Approximate values from a learned model for real and hypothetical materials.

ML-r2SCAN run on rhombohedral ordered Ba0.5Sr0.5SO4 [R-3], at 300 K finished: thermal-conductivity-weighted median phonon group velocity = 2.3 km s⁻¹
ML-r2SCAN+U run on trigonal Ba2V2Ga2Cr7Sn2O22 [P-3m1], at 300 K finished: thermal-conductivity-weighted median phonon group velocity = 3.1 km s⁻¹
ML-r2SCAN run on monoclinic IrSnO [P21/c], at 300 K finished: thermal-conductivity-weighted median phonon group velocity = 2.3 km s⁻¹
ML-r2SCAN+U run on triclinic AlV3SiP5O22 [P-1], at 300 K finished: thermal-conductivity-weighted median phonon group velocity = 3.6 km s⁻¹
ML-r2SCAN run on orthorhombic AlGeP3 [Pnma], at 300 K finished: thermal-conductivity-weighted median phonon group velocity = 3.6 km s⁻¹
ML-r2SCAN+rVV10 run on orthorhombic Ba2SrGeO [Pnma], at 300 K finished: thermal-conductivity-weighted median phonon group velocity = 1.8 km s⁻¹
ML-r2SCAN+U run on Cs2NiTiO4 [I-4m2], at 300 K finished: thermal-conductivity-weighted median phonon group velocity = 2.1 km s⁻¹
ML-r2SCAN run on trigonal ordered Al0.25Ga0.75N [P3m1], at 300 K finished: thermal-conductivity-weighted median phonon group velocity = 4.2 km s⁻¹
ML-r2SCAN run on KNdPdO3 [C2/m], at 300 K finished: thermal-conductivity-weighted median phonon group velocity = 2.9 km s⁻¹
ML-r2SCAN+U run on cubic MnFe2S4 [Fd-3m], at 300 K finished: thermal-conductivity-weighted median phonon group velocity = 3.0 km s⁻¹
ML-r2SCAN run on trigonal YMgZnAlSe5 [P3m1], at 300 K finished: thermal-conductivity-weighted median phonon group velocity = 2.0 km s⁻¹
ML-r2SCAN run on monoclinic Ba2SrCu2ZnO6 [P21], at 300 K finished: thermal-conductivity-weighted median phonon group velocity = 2.4 km s⁻¹
ML-r2SCAN run on K2SO4 [Fddd], at 300 K finished: thermal-conductivity-weighted median phonon group velocity = 2.4 km s⁻¹
ML-r2SCAN run on CuInW2O8 [C2/c], at 300 K finished: thermal-conductivity-weighted median phonon group velocity = 2.3 km s⁻¹
ML-r2SCAN run on cubic SrIrTlH6 [F-43m], at 300 K finished: thermal-conductivity-weighted median phonon group velocity = 1.6 km s⁻¹
ML-r2SCAN run on Cs2Na6Ge3H6F26 [Pc], at 300 K finished: thermal-conductivity-weighted median phonon group velocity = 1.8 km s⁻¹
ML-r2SCAN run on cubic NaGaSi [F-43m], at 300 K finished: thermal-conductivity-weighted median phonon group velocity = 2.9 km s⁻¹
ML-r2SCAN+U run on monoclinic Ca3Cu2Ni(PO4)4 [P21], at 300 K finished: thermal-conductivity-weighted median phonon group velocity = 2.8 km s⁻¹
ML-r2SCAN run on orthorhombic ZnLuON [Pmc21], at 300 K finished: thermal-conductivity-weighted median phonon group velocity = 2.4 km s⁻¹
ML-r2SCAN+U run on hexagonal Ra3NiRu2O9 [P63/mmc], at 300 K finished: thermal-conductivity-weighted median phonon group velocity = 2.3 km s⁻¹
ML-r2SCAN run on orthorhombic Li3AgSe2 [Ibam], at 300 K finished: thermal-conductivity-weighted median phonon group velocity = 1.8 km s⁻¹
ML-r2SCAN+U run on tetragonal CaCuNiF6 [P42nm], at 300 K finished: thermal-conductivity-weighted median phonon group velocity = 2.5 km s⁻¹
ML-r2SCAN run on monoclinic Li2CoSiS4 [Pc], at 300 K finished: thermal-conductivity-weighted median phonon group velocity = 2.7 km s⁻¹